Surrogate-model predictions

estimated r²SCAN+rVV10 gives YCuO$_2$(11$\bar{2}$0) [P6$_3$/mmc] covered by MgGeAs$_2$(001) [I$\bar{4}$2d] a work per unit area to separate the interface into two free surfaces of 1.62 J m⁻².
estimated r²SCAN+rVV10 gives PtCoO$_2$(01$\bar{1}$2) [R$\bar{3}$m] covered by NbGe$_2$(10$\bar{1}$0) [P6$_2$22] a work per unit area to separate the interface into two free surfaces of 2.53 J m⁻².
estimated r²SCAN+rVV10 predicts that HfO$_2$(110) [Pca2$_1$] covered by Ti$_2$GaN(0001) [P6$_3$/mmc] (remark: this method failed a lab check: work of separation) has a work per unit area to separate the interface into two free surfaces of 2.86 J m⁻².
estimated r²SCAN+rVV10 gives CdZnTe$_2$(100) [P$\bar{4}$m2] [zincblende (110)] covered by V$_3$Sb(100) [Pm$\bar{3}$n] (remark: this method failed a lab check: work of separation) a work per unit area to separate the interface into two free surfaces of 1.66 J m⁻².